Surrogate-model predictions for real and hypothetical materials (not first-principles results):

formula; symmetry; system; theory; remark; result
ZnMo2O7; P21; niobium at the molybdenum position; ML-DD-RSH-CAM; further charges may be stable; (0/-1) thermodynamic transition level above the valence band edge 3.57 eV
TlTiVO5; Pna21; -; ML-r2SCAN+U and HSE06; -; static εr 30.6
Zr2Co5AlB2; P4/mbm; -; ML-r²SCAN; -; plasma frequency 2.73 eV
W3Se2S14; P1; -; ML-r2SCAN+rVV10; -; E_f -0.40 eV atom⁻¹
Ba5Ni5In; P-6m2; -; ML-r²SCAN; -; plasma frequency 2.10 eV
Al0.375Ga0.625As0.4375Sb0.5625/In0.8125Al0.0625Ga0.125As on a (001) InAs substrate; -; -; ML-HSE06 + spin-orbit coupling; this method failed a lab check; valence band offset Ev(first layer) − Ev(second layer) 0.31 eV
Zn0.625Cd0.25Mg0.125S0.125Se0.8125Te0.0625/Cd0.3125Mg0.6875S0.875Te0.125 on a (001) InP substrate; -; -; ML-HSE06 + spin-orbit coupling; this method failed a lab check; valence band offset Ev(first layer) − Ev(second layer) 0.47 eV
amorphous titanium scandium silicon oxide (Ti0.48Sc0.36Si0.16O1.82); -; -; ML-HSE06; a learned potential made the glass; estimated bandgap energy with band tails included 4.28 eV
amorphous silicon lanthanum magnesium oxide (Si0.5La0.44Mg0.06O1.72); -; -; ML-r²SCAN; a learned potential made the glass; ΔE_form -3.33 eV atom⁻¹
W (tungsten); -; isolated Si solute atom; ML-r²SCAN; -; solution enthalpy referenced to the pure solute element 0.53 eV
C12H8F12Br2N2; P-1; -; ML-r2SCAN+rVV10; -; hole mass 9.3 mₑ
Y6MoO12; R-3; niobium at the molybdenum position; ML-r2SCAN with HSE06 band edges; further charges may be stable; (0/-1) thermodynamic transition level above the valence band edge 0.89 eV
InAs0.875P0.125/InAs0.375P0.625 on a (001) GaP substrate; -; -; ML-HSE06 + spin-orbit coupling; this method failed a lab check; valence band offset Ev(first layer) − Ev(second layer) 0.31 eV
CaY2Zr7O15; P1; T = 300 K; ML-r²SCAN; -; lattice thermal conductivity κ_pure of isotopically pure material 5.7 W m-1 K-1
solid solution of rhenium in copper at a temperature of 900 K; -; -; ML-r²SCAN; -; free energy of grain boundary segregation -0.26 eV
crystalline IrAl/a-ZrO2 stack, with 7 O/nm² at the interface; -; -; ML-r²SCAN; a learned potential made the glass; unrelaxed interfacial separation energy per unit area 3.85 J m-2